Estimated by a model fitted to DFT

- film of In (110) on ScAlN2 (010) [wurtzite (10-10)]: ML-predicted r2SCAN+rVV10 (remark: this method failed a lab check: work of separation) interface separation energy 1.38 J/m²
- film of HoMg (100) on tetragonal ZrO2 (100): ML-predicted r2SCAN+rVV10 (remark: this method failed a lab check: work of separation) interface separation energy 2 J/m²
- P63/mcm Zr5Si3(10-10) on Fd-3m La2Zr2O7(110): ML-predicted r2SCAN+rVV10 (remark: this method failed a lab check: work of separation) interface separation energy 1.35 J/m²
- film of Lu2Ti2O7 (110) on ScAlO3 (100): ML-predicted r2SCAN+rVV10 interface separation energy 1.46 J/m²
- film of CoSi (110) on SiSe2 (010): ML-predicted r2SCAN+rVV10 (remark: this method failed a lab check: work of separation) interface separation energy 0.32 J/m²
- film of Ni2Si (001) on MnSb (10-10): ML-predicted r2SCAN+rVV10 interface separation energy 2.3 J/m²
- Im-3m Ir3Ge7(100) on Pnnm RuAs2(101): ML-predicted r2SCAN+rVV10 (remark: this method failed a lab check: work of separation) interface separation energy 2.31 J/m²
- P-4m2 CdZnTe2(001) [zincblende (100)] on R3m GeTe(11-20): ML-predicted r2SCAN+rVV10 interface separation energy 0.39 J/m²